Machine-learning estimates for real and hypothetical materials (not simulated directly):

Q: What does ML-r²SCAN give for tetragonal Ca$_{2}$PdAu$_{7}$ [P$\bar{4}$m2]?
A: The absorptive part of the interband relative permittivity at 0.5 eV is 67.

Q: What does ML-r²SCAN give for Rh2Ni9Ga [P4/mmm]?
A: The absorptive part of the interband relative permittivity at 0.5 eV is 99.

Q: What does ML-r²SCAN+rVV10 give for monoclinic CoSe$_{5}$ [P2/m]?
A: The absorptive part of the interband relative permittivity at 0.5 eV is 18.

Q: What does ML-r²SCAN give for tetragonal Ti$_{4}$V$_{3}$ [I4/mmm]?
A: The absorptive part of the interband relative permittivity at 0.5 eV is 68.

Task: estimate the ML-r²SCAN result for monoclinic MgNb$_{6}$W$_{2}$ [C2/m].
Answer: absorptive part of the interband relative permittivity at 0.5 eV 133

Task: estimate the ML-r²SCAN result for tetragonal FeAuRh$_{2}$ [P4/mmm].
Answer: absorptive part of the interband relative permittivity at 0.5 eV 49

Q: What does ML-r²SCAN give for tetragonal Ti$_{4}$Fe$_{3}$Ru [P4/mmm]?
A: The absorptive part of the interband relative permittivity at 0.5 eV is 23.

Q: What does ML-r²SCAN give for orthorhombic CoNi$_{5}$ [Cmmm]?
A: The absorptive part of the interband relative permittivity at 0.5 eV is 56.

Task: estimate the ML-r²SCAN result for rhombohedral Zr$_{3}$Ir$_{2}$ [R$\bar{3}$].
Answer: absorptive part of the interband relative permittivity at 0.5 eV 85

Q: What does ML-r²SCAN give for tetragonal Ca$_{6}$Mg$_{12}$Nb$_{3}$Cu$_{2}$Ge [P$\bar{4}$m2]?
A: The absorptive part of the interband relative permittivity at 0.5 eV is 80.

Q: What does ML-r²SCAN give for orthorhombic Hf$_{3}$Mg$_{3}$Nb$_{2}$ [Cmcm]?
A: The absorptive part of the interband relative permittivity at 0.5 eV is 91.

Task: estimate the ML-r²SCAN result for orthorhombic Ca$_{2}$PdCu$_{2}$ [Immm].
Answer: absorptive part of the interband relative permittivity at 0.5 eV 49

Task: estimate the ML-r²SCAN result for Sr2AgP3Ge4 [P-4m2].
Answer: absorptive part of the interband relative permittivity at 0.5 eV 24

Task: estimate the ML-r²SCAN result for YVZnAl [F-43m].
Answer: absorptive part of the interband relative permittivity at 0.5 eV 26

Task: estimate the ML-r²SCAN result for monoclinic Ti$_{15}$ReSi$_{16}$Ge$_{2}$Pt [Cm].
Answer: absorptive part of the interband relative permittivity at 0.5 eV 70

Task: estimate the ML-r²SCAN result for orthorhombic Pd$_{6}$TiSb$_{2}$ [Amm2].
Answer: absorptive part of the interband relative permittivity at 0.5 eV 58

Task: estimate the ML-r²SCAN result for trigonal V$_{3}$FeGa$_{2}$C$_{2}$ [P3m1].
Answer: absorptive part of the interband relative permittivity at 0.5 eV 49

Task: estimate the ML-r²SCAN result for monoclinic AuSc$_{6}$Se$_{5}$ [C2/m].
Answer: absorptive part of the interband relative permittivity at 0.5 eV 38

Task: estimate the ML-r²SCAN result for tetragonal V$_{3}$GaSb [I4mm].
Answer: absorptive part of the interband relative permittivity at 0.5 eV 33

Task: estimate the ML-r²SCAN result for tetragonal Ni$_{2}$AlPd$_{9}$ [P4/mmm].
Answer: absorptive part of the interband relative permittivity at 0.5 eV 104

Q: What does ML-r²SCAN give for monoclinic InTi$_{5}$N$_{6}$ [C2/m]?
A: The absorptive part of the interband relative permittivity at 0.5 eV is 70.

Q: What does ML-r²SCAN give for rhombohedral LaMo$_{6}$Ba$_{8}$ [R$\bar{3}$]?
A: The absorptive part of the interband relative permittivity at 0.5 eV is 42.

Task: estimate the ML-r²SCAN result for tetragonal La$_{2}$Pt$_{3}$BrP$_{4}$ [P$\bar{4}$m2].
Answer: absorptive part of the interband relative permittivity at 0.5 eV 35

Task: estimate the ML-r²SCAN result for Sr2Rh2Ge [C2/c].
Answer: absorptive part of the interband relative permittivity at 0.5 eV 40